Formula	Symmetry	Method	Vibrational contribution to the free energy at 298 K [meV atom⁻¹]
Sr₃Mn₂IrO₉	R3̄m	ML-r²SCAN+U	27
CdZnTeS	I212121	ML-r²SCAN+rVV10	-38